Estimates, from a fitted model

ML-estimated bulk modulus B [GPa]
GdO3 is 118
BiTe0.85O0.15Cl is 29.6
CsSmSe2 is 37.3
LiBCl4 is 9.8
Ga0.29Fe0.71HO2 is 154
Nb0.22Mo0.78B2 [P6/mmm, hexagonal] is 280
H2Au3 is 99
CaTlPtF7 is 35.9
ReH3 is 99
FeSb0.046Te0.874 is 37.8
Al2Au0.22Pt0.78 is 140